Estimated by a model fitted to DFT

L12 NbIr3 (110) on top of CrB-type NiB (111) was studied in ML-estimated r²SCAN+rVV10, where its work of separation per unit area equals 4.49 J/m².
scheelite CaWO4 (001) on top of cubic Cs2SnCl6 (100) was studied in ML-estimated r²SCAN+rVV10, where its work of separation per unit area equals 0.23 J/m².
Within ML-estimated r²SCAN+rVV10, tetragonal FePt (101) on top of D03 LaMg3 (111) is found to have a work of separation per unit area of 3.1 J/m².
Within ML-estimated r²SCAN+rVV10, hexagonal Tc (10-10) on top of orthorhombic ZrSi (001) is found to have a work of separation per unit area of 3.94 J/m².